Estimated by a model fitted to DFT

Calculations on Be on Hf's site next to Si on Hf's site in HfO2 (Pca21) with ML-predicted HSE06 (remark: shallow levels aren't counted) yield a (-2/0) defect level above the top of the valence band of 1.65 eV. With ML-HSE06, we obtain for P on Al's site next to interstitial Be in α-Al2O3 (R-3c) (remark: shallow levels aren't counted) a (+2/+4) defect level above the top of the valence band of 3.53 eV.